orthorhombic Gd₂₁PoB₇Se₂₁O₂₃ in Cmc2₁, No. 36 by ML-r2SCAN meta-GGA (remark: without LO-TO splitting) -> highest zone-center phonon frequency 1275 cm-1
rhombohedral Pr₂YAl₅GaGe₄ in R3m, No. 160, interstitial Ge diffusion, path: the easiest by ML-r2SCAN on a learned potential's paths -> migration barrier 0.63 eV
orthorhombic SbNbO₄ in Ima2, No. 46 by ML-r2SCAN meta-GGA -> mean electron effective mass 2.03 m_e
monoclinic K₂TiPoMo₃IrO₁₆ in P2/c, No. 13 by ML-r2SCAN meta-GGA -> hole mass 8.7 m_e
orthorhombic Ag₂MgHfO₄ in Pbcn, No. 60, (1 1 0) facet by ML-r2SCAN meta-GGA -> ionization energy 5.54 eV
hexagonal CaMn₆P₄ in P6̄m2, No. 187 by ML-r2SCAN meta-GGA -> plasma frequency 1.71 eV
Pt₃Ga/InAs(001) interface by ML-r2SCAN meta-GGA -> interface energy 0.50 J/m²
Pd(001) on ZnO(10−10) (wurtzite structure) by ML-r2SCAN+rVV10 with HSE06 band edges -> electron barrier 0.63 eV
Ba2HfSeS3 in Immm, (100) surface by ML-r2SCAN+rVV10 -> ionization energy 4.97 eV
rhombohedral BaGeF₆(112̄0)/tetragonal AlInP₂(001) [zincblende (100)] by ML-r2SCAN+rVV10 with HSE06 band edges -> valence offset (film less substrate) -6.06 eV
hexagonal HfTa₆Sn₆ in P6/mmm, No. 191 by ML-r2SCAN meta-GGA -> predicted band gap 0.00 eV
AgCd2InS4 in I-42m, Bi on In's site by ML-DD-RSH-CAM (remark: further charges may be stable) -> transition level above valence band (0/-1) 2.43 eV
Co–Zr–Al–Mg metallic glass (63 at.% Co, 16 at.% Zr, 13 at.% Al and 8 at.% Mg) by ML-r2SCAN meta-GGA (remark: a learned potential made the glass) -> density 6.93 g/cm³
Hf3NbC4 in Pm-3m by ML-r2SCAN meta-GGA -> formation energy -0.98 eV/atom
tetragonal ScAsSe in P4/nmm, No. 129 by ML-DFT (PBEsol) -> shear modulus 49 GPa
YPt₃/Ge(110) interface by ML-r2SCAN meta-GGA -> interface energy -0.01 J/m²
YSb/c-BN(001) interface by ML-r2SCAN meta-GGA -> interface energy 3.45 J/m²
K11Mg6H23 in Cmcm by ML-r2SCAN and r2SCAN+rVV10 -> static dielectric constant 8.1
a-BSiTiON (24.7 at.% B, 10.5 at.% Si, 6.7 at.% Ti, 32 at.% O and 26.2 at.% N) by ML-r2SCAN+rVV10 (remark: a learned potential made the glass) -> formation energy -1.91 eV/atom
Tm2RuGe in P4/mmm by ML-r2SCAN meta-GGA -> shear modulus 44.6 GPa
crystalline RuW–HfO₂ interface by ML-r2SCAN meta-GGA (remark: a learned potential made the glass) -> unrelaxed work of separation 2.66 J/m²
rhombohedral Be₃Ga₂O₃N₂ in R3m, No. 160, (112̄0) facet by ML-r2SCAN meta-GGA -> ionization energy 5.69 eV
La3VGe3B3Rh10 in Cm by ML-r2SCAN meta-GGA -> predicted band gap 0.00 eV
orthorhombic ISF₃ in P2₁2₁2₁, No. 19, (0 1 1) facet, from the bulk band edges by ML-HSE06 hybrid DFT -> ionization energy 7.75 eV
amorphous yttrium aluminum silicon oxide (Al/(Y+Al+Si) = 0.27, Si/(Y+Al+Si) = 0.18) by ML-r2SCAN meta-GGA (remark: a learned potential made the glass) -> static dielectric constant 13.1
In0.875Ga0.125As/Al0.5Ga0.5Sb on InP(001) by ML-HSE06+SOC (remark: this method failed a lab check) -> electron barrier from the first layer into the second 1.04 eV
triclinic Ba₁₃Ca₂ in P1̄, No. 2 by ML-r2SCAN meta-GGA -> shear modulus 5.4 GPa
cubic TiW(100) [bcc (100)]/4H SiC(0001)A stack by ML-r2SCAN+rVV10 with HSE06 band edges (remark: this method failed a lab check) -> electron barrier 1.48 eV
tetragonal AlGaAs₂(112) [zincblende (110)]/tetragonal SnO(001), fit 2 by ML-r2SCAN+rVV10 with HSE06 band edges -> valence offset (film less substrate) -0.30 eV
tetragonal Hf₂ZrIrSe₂S₄ in P4/mmm, No. 123 by ML-r2SCAN meta-GGA -> formation energy -1.40 eV/atom
orthorhombic NdGaO₃, vacant O site by ML-r2SCAN with HSE06 band edges (remark: further charges may be stable; 4f levels left out) -> transition level above valence band (+1/0) 3.47 eV
amorphous yttrium scandium hafnium zirconium oxide (Sc/(Y+Sc+Hf+Zr) = 0.24, Hf/(Y+Sc+Hf+Zr) = 0.11, Zr/(Y+Sc+Hf+Zr) = 0.04) by ML-r2SCAN with HSE06's shift (remark: a learned potential made the glass; this method failed a lab check) -> predicted Tauc gap 5.38 eV